KBeScSe<sub>3</sub> [Cmcm]
functional: ML-r2SCANh
remark: without LO-TO splitting
highest zone-center phonon: 530 cm⁻¹

BaMg<sub>7</sub>Al<sub>8</sub>O<sub>20</sub> [P-1]
functional: ML-r2SCANh
remark: without LO-TO splitting
highest zone-center phonon: 881 cm⁻¹

Zn<sub>3</sub>(PO<sub>4</sub>)<sub>2</sub> [R-3m]
functional: ML-r²SCAN
remark: without LO-TO splitting
highest zone-center phonon: 1095 cm⁻¹

K<sub>3</sub>InCo<sub>3</sub>P<sub>2</sub>O<sub>11</sub> [Cc]
functional: ML-r2SCAN+U
remark: without LO-TO splitting
highest zone-center phonon: 1082 cm⁻¹

CsGa<sub>3</sub>Se<sub>5</sub> [P2<sub>1</sub>/c]
functional: ML-r2SCAN+rVV10
remark: without LO-TO splitting
highest zone-center phonon: 308 cm⁻¹

Ti<sub>2</sub>Nb<sub>2</sub>AlAgO<sub>11</sub> [C2/m]
functional: ML-r²SCAN
remark: without LO-TO splitting
highest zone-center phonon: 912 cm⁻¹

GaIn<sub>2</sub>P<sub>3</sub> [Cc]
functional: ML-r2SCANh
remark: without LO-TO splitting
highest zone-center phonon: 360 cm⁻¹

LiSc<sub>3</sub>InP<sub>4</sub>N<sub>11</sub> [P3m1]
functional: ML-r²SCAN
remark: without LO-TO splitting
highest zone-center phonon: 1117 cm⁻¹

CdMn<sub>4</sub>Se<sub>5</sub> [R3m]
functional: ML-r²SCAN
remark: without LO-TO splitting
highest zone-center phonon: 237 cm⁻¹

In<sub>12</sub>NbO<sub>20</sub> [I23]
functional: ML-r²SCAN
remark: without LO-TO splitting
highest zone-center phonon: 694 cm⁻¹

CuTi<sub>2</sub>O<sub>2</sub>(NO<sub>4</sub>)<sub>2</sub> [C2]
functional: ML-r²SCAN
remark: without LO-TO splitting
highest zone-center phonon: 1539 cm⁻¹

BiScTaO6 [P42nm]
functional: ML-r²SCAN
remark: without LO-TO splitting
highest zone-center phonon: 752 cm⁻¹

Rb<sub>3</sub>Y(BO<sub>3</sub>)<sub>2</sub> [Pnnm]
functional: ML-r²SCAN
remark: without LO-TO splitting
highest zone-center phonon: 1342 cm⁻¹

Ta3SCl7 [P63/mcm]
functional: ML-r2SCAN+rVV10
remark: without LO-TO splitting
highest zone-center phonon: 447 cm⁻¹

AlCuP6O16 [Fmm2]
functional: ML-r2SCAN+U
remark: without LO-TO splitting
highest zone-center phonon: 1356 cm⁻¹

BaRa<sub>2</sub>SrIrO<sub>6</sub> [R-3c]
functional: ML-r²SCAN
remark: without LO-TO splitting
highest zone-center phonon: 605 cm⁻¹

LiTlF<sub>4</sub> [Pbcm]
functional: ML-r²SCAN
remark: without LO-TO splitting
highest zone-center phonon: 526 cm⁻¹

Ra2HfZnF10 [Cmc21]
functional: ML-r2SCAN+rVV10
remark: without LO-TO splitting
highest zone-center phonon: 588 cm⁻¹

TbBi<sub>2</sub>O<sub>4</sub>I [P4/mmm]
functional: ML-r²SCAN
remark: without LO-TO splitting
highest zone-center phonon: 529 cm⁻¹

RaAt<sub>2</sub> [Pnma]
functional: ML-r2SCAN+rVV10
remark: without LO-TO splitting
highest zone-center phonon: 105 cm⁻¹

RbZrGeF7 [Pmna]
functional: ML-PBE0
remark: without LO-TO splitting
highest zone-center phonon: 610 cm⁻¹

ZnFe<sub>4</sub>SiO<sub>8</sub> [Imm2]
functional: ML-r2SCAN+U
remark: without LO-TO splitting
highest zone-center phonon: 843 cm⁻¹

Be<sub>3</sub>HgS<sub>4</sub> [Pmn2<sub>1</sub>]
functional: ML-r²SCAN
remark: without LO-TO splitting
highest zone-center phonon: 613 cm⁻¹

Cd<sub>2</sub>TaN<sub>3</sub> [Cmc2<sub>1</sub>]
functional: ML-r²SCAN
remark: without LO-TO splitting
highest zone-center phonon: 857 cm⁻¹